ScAs(100)/ZrSi(111) junction, coincidence cell 2; ML-r²SCAN+rVV10 (remark: this method failed a lab check); work of separation: 1.57 J/m^2